Surrogate-model predictions for materials that may not exist.

ML-r2SCAN gives Sr₂₄Nb₁₅TeO₆₄ (R3m) an effective mass of electrons of 7.6 m_0.
ML-r2SCAN gives CsH₂F₃ (C2/c) an effective mass of electrons of 0.51 m_0.
ML-r2SCAN predicts that Cs₂K₄Ba₃Be₆F₂₄ (R3̄) has an effective mass of electrons of 0.56 m_0.
ML-r2SCAN+rVV10 predicts that Cs₁₀Na₅Gd₂Lu₃Cl₃₀ (P1̄) has an effective mass of electrons of 39 m_0.
ML-r2SCAN predicts that BaGdIO₆ (P312) has an effective mass of electrons of 0.72 m_0.
ML-r2SCAN predicts that Ge3SbIrO10 (P42/mnm) has an effective mass of electrons of 0.31 m_0.
ML-r2SCAN+rVV10 gives C₉H₆S₂ (P1̄) an effective mass of electrons of 3.5 m_0.
ML-r2SCAN predicts that Ca₂FeTiGe₂O₉F (P1̄) has an effective mass of electrons of 11.5 m_0.
ML-r2SCAN+rVV10 predicts that CuC₆O₄N₆H₄ (P2₁/c) has an effective mass of electrons of 20.2 m_0.
ML-r2SCAN gives Sc2SnO5 (Cmcm) an effective mass of electrons of 0.52 m_0.
ML-r2SCAN+rVV10 gives KNaBa₂S₃ (R3m) an effective mass of electrons of 0.60 m_0.
ML-r2SCAN+rVV10 predicts that Cs₄SrCd₃SnBr₁₄ (P3̄m1) has an effective mass of electrons of 0.41 m_0.
ML-r2SCAN+U gives Zn₂NiAg₃F₁₅ (C2/c) an effective mass of electrons of 3.8 m_0.
ML-r2SCAN+rVV10 predicts that CsTl₂VBr₈ (P2/m) has an effective mass of electrons of 2.48 m_0.
ML-r2SCAN+rVV10 gives C₇H₁₂O₆ (P2₁) an effective mass of electrons of 6.8 m_0.
ML-r2SCAN+U predicts that CsLuNiO3 (Cmcm) has an effective mass of electrons of 9.8 m_0.
ML-r2SCAN+rVV10, without spin-orbit coupling, over all directions predicts that Sr₅P₂O₂ (Ima2) has an effective mass of electrons of 0.32 m_0.
ML-r2SCAN+U predicts that doubly ordered perovskite NaHoNiWO₆ has an effective mass of electrons of 9.2 m_0.
ML-r2SCAN+U gives K₂ZnCoF₆ (P2₁/c) an effective mass of electrons of 19.1 m_0.
ML-r2SCAN+rVV10 gives C₂H₂CdIN₃O (Pbcn) an effective mass of electrons of 2.60 m_0.
ML-r2SCAN+U predicts that LiMnF₅ (Pbcm) has an effective mass of electrons of 2.8 m_0.
ML-r2SCAN+rVV10 gives Li₄CaSb₂ (P6₃) an effective mass of electrons of 0.53 m_0.
ML-r2SCAN gives Ti₂NiTeO₇ (Pnc2) an effective mass of electrons of 3.3 m_0.
ML-r2SCAN predicts that MoTe5O18 (P-3) has an effective mass of electrons of 0.70 m_0.
ML-r2SCAN gives Rb₂GeO₃ (Cmce) an effective mass of electrons of 0.43 m_0.
ML-r2SCAN+rVV10 gives Sr8LiAl3Ge3N8 (Cc) an effective mass of electrons of 0.66 m_0.
ML-r2SCAN predicts that ZnCu₄Ni₃F₁₆ (C2) has an effective mass of electrons of 17.0 m_0.
ML-r2SCAN predicts that AgAs₃O₈ (C2/m) has an effective mass of electrons of 0.44 m_0.
ML-r2SCAN gives LiV₇Pt₄S₃O₂₁ (Cc) an effective mass of electrons of 5.6 m_0.
ML-r2SCAN+rVV10 predicts that GaP₆N₁₁ (Cm) has an effective mass of electrons of 1.08 m_0.
ML-r2SCAN+rVV10 predicts that CsRbSr₂SnTe₄ (P2) has an effective mass of electrons of 0.54 m_0.
ML-r2SCAN+rVV10 predicts that Ge₃SbTe₃H₆Se (C2/c) has an effective mass of electrons of 0.36 m_0.